Rough figures, taken from calculations and perturbed at random

{"formula": "β-Si3N4", "case": "Al_Si-Mg_Si pair", "xc": "approximate HSE06 hybrid DFT", "E_bind (neutral pair from neutral constituents, energy released on pairing) [eV]": -0.1}
{"formula": "sapphire (Al2O3)", "case": "C_Al-Ca_Al pair", "xc": "approximate HSE06 hybrid DFT", "(2-/3-) CTL above the VBM [eV]": 6.76}
{"formula": "HfO2", "sg": "#29", "case": "N_O-Sc_Hf pair", "xc": "approximate HSE06 hybrid DFT", "(1+/0) CTL above the VBM [eV]": 1.58}
{"formula": "ordered Hf0.5Zr0.5O2", "sg": "#7", "case": "La_Hf-Si_Hf pair, an ordered alloy", "xc": "approximate HSE06 hybrid DFT", "remark": "La_Hf–Si_Hf(-1) can rearrange into a lower defect; some electrons of La_Hf–Si_Hf(-3) may be the host's own", "(1-/3-) CTL above the VBM [eV]": 5.22}
{"formula": "wurtzite AlN", "sg": "#186", "case": "Ge_Al-V_N pair", "xc": "approximate HSE06 hybrid DFT", "remark": "Ge_Al–v_N(+4) may not be converged; at or just beyond a band edge in HSE06", "(4+/3+) CTL above the VBM [eV]": -0.08}
{"formula": "hexagonal La2O3", "sg": "P-3m1", "case": "N on O's site", "xc": "approximate HSE06 hybrid DFT", "remark": "N_O(+4) may not be converged; the host may rearrange around N_O(+2)", "(4+/2+) CTL above the VBM [eV]": 2.21}
{"formula": "α-quartz GeO2", "case": "diffusion of interstitial Cu, charge state +1", "xc": "approximate HSE06 hybrid DFT", "migration energy along [0 0 1] [eV]": 0.01}
{"formula": "C", "sg": "Fd-3m", "case": "P on C's site next to interstitial H", "xc": "approximate HSE06 hybrid DFT", "(1+/0) CTL below the CBM [eV]": 3.63}
{"formula": "wurtzite GaN", "sg": "P63mc", "case": "Ca on Ga's site next to Li on Ga's site", "xc": "approximate HSE06 hybrid DFT", "remark": "the host may rearrange around Ca_Ga–Li_Ga(0)", "E_bind (neutral pair from neutral constituents, energy released on pairing) [eV]": 1.84}
{"formula": "zinc-blende GaP", "case": "O_P-S_P pair", "xc": "approximate HSE06 hybrid DFT", "remark": "the host may rearrange around O_P–S_P(0)", "E_bind (neutral pair from neutral constituents, energy released on pairing) [eV]": 2.03}
{"formula": "Cu2O", "sg": "Pn-3m", "case": "vacancy of O next to interstitial H", "xc": "approximate HSE06 hybrid DFT", "remark": "the host may rearrange around H_i(-1)", "E_bind (Fermi energy at the conduction band edge, energy released on pairing) [eV]": 0.64}
{"formula": "h-BN", "case": "Al_B-V_B pair", "xc": "approximate HSE06 hybrid DFT", "remark": "Al_B–v_B(0) has rearranged away from the named sites; v_B can rearrange into a lower defect", "E_bind (Fermi energy at the valence band edge, energy released on pairing) [eV]": 3.1}